Estimates, from a fitted model

Columns: ML-estimated fundamental band gap [electron-volts]; ML-estimated thermal conductivity [W m⁻¹ K⁻¹]
KHSe (P2₁/m): 3.75, 2.0
CsBi₀.₉Cr₀.₁Se₂: 0.77, 0.40
TiCo₆Ni₃O₁₄: 1.63, 5.6
CuGePbO₁.₈Se₁.₂ (Pmn2₁): 1.59, 0.9
ErMoO₃: 1.44, 4.7
In₀.₃₆Al₀.₇Sb₀.₃P₀.₆₄: 1.65, 6.8
Co₂PtO₄: 1.85, 6.4
Tm2SnSe4: 1.25, 1.1